ML estimates for materials that may not exist (not calculations):

* TcTe2 in R3m: ML-r²SCAN+rVV10 frequency of the highest phonon mode 268 cm-1
* Cs$_4$BSbCl$_{12}$ in P4/mmm: ML-r²SCAN+rVV10 frequency of the highest phonon mode 665 cm-1
* BeGaAlSe4 in I-4: ML-r²SCAN frequency of the highest phonon mode 499 cm-1
* WTe$_4$O$_5$F$_{20}$ in P$\bar{1}$: ML-r²SCAN+rVV10 frequency of the highest phonon mode 976 cm-1
* ZrTi$_2$Be$_3$Te$_3$ in Cmcm: ML-r²SCAN+rVV10 frequency of the highest phonon mode 640 cm-1
* CuRhS$_2$ in P$\bar{1}$: ML-r²SCAN frequency of the highest phonon mode 420 cm-1
* Rb$_3$SeF in Pm$\bar{3}$m: ML-r²SCAN+rVV10 frequency of the highest phonon mode 263 cm-1
* NiMnO$_2$ in C2/m: ML-r²SCAN+U frequency of the highest phonon mode 579 cm-1
* Na$_2$InVF$_8$ in Cmmm: ML-r²SCAN+U frequency of the highest phonon mode 635 cm-1
* CoGeTeSe$_6$ in P$\bar{3}$1c: ML-r²SCAN+U frequency of the highest phonon mode 260 cm-1
* BAuO$_2$ in Immm: ML-r²SCAN frequency of the highest phonon mode 1380 cm-1
* RbTl(H$_2$PO$_4$)$_2$ in P2: ML-r²SCAN frequency of the highest phonon mode 3195 cm-1
* GdAgTi$_2$O$_6$ in Pmc2$_1$: ML-r²SCAN+U frequency of the highest phonon mode 834 cm-1
* Ba2Pd3O8 in C2/m: ML-r²SCAN frequency of the highest phonon mode 632 cm-1
* Sc$_2$HgB$_2$S$_7$ in P3$_1$: ML-r²SCAN frequency of the highest phonon mode 814 cm-1
* LaPrMg$_2$O$_6$ in P$\bar{1}$: ML-r²SCAN frequency of the highest phonon mode 724 cm-1
* Zn$_2$MgBN$_3$ in P4/mmm: ML-r²SCAN frequency of the highest phonon mode 1920 cm-1
* Sc$_4$Bi$_2$O$_9$ in P1: ML-r²SCAN frequency of the highest phonon mode 728 cm-1
* MnPtP in P$\bar{6}$2m: ML-r²SCAN frequency of the highest phonon mode 402 cm-1
* tungsten hemiboride in I4/mcm: ML-r²SCAN frequency of the highest phonon mode 617 cm-1
* NiP$_2$TeO$_9$ in Pnma: ML-r²SCAN+U frequency of the highest phonon mode 1247 cm-1
* K$_3$PdF$_6$ in P2$_1$/c: ML-r²SCAN frequency of the highest phonon mode 537 cm-1
* LaZn$_{13}$ in Fm$\bar{3}$c: ML-r²SCAN frequency of the highest phonon mode 237 cm-1
* Y$_9$Yb$_3$N$_2$ in P$\bar{3}$m1: ML-r²SCAN frequency of the highest phonon mode 353 cm-1
* Zn$_2$As$_3$I in C2/c: ML-r²SCAN+rVV10 frequency of the highest phonon mode 285 cm-1
* W$_3$MoSe$_6$S$_2$ in P3m1: ML-r²SCAN+rVV10 frequency of the highest phonon mode 417 cm-1
* Cu$_3$HfO$_5$ in C2: ML-r²SCAN frequency of the highest phonon mode 699 cm-1
* Cs$_2$V$_2$O$_5$ in C2/c: ML-r²SCAN+U frequency of the highest phonon mode 923 cm-1
* Mn$_3$FeCo$_6$B$_8$ in P2/m: ML-r²SCAN frequency of the highest phonon mode 753 cm-1
* Bi2S3 in C2/m: ML-r²SCAN+rVV10 frequency of the highest phonon mode 296 cm-1
* SrPtO$_3$ in Cmcm: ML-r²SCAN frequency of the highest phonon mode 666 cm-1
* Nb$_2$MoSe$_4$S$_2$ in P3m1: ML-r²SCAN frequency of the highest phonon mode 395 cm-1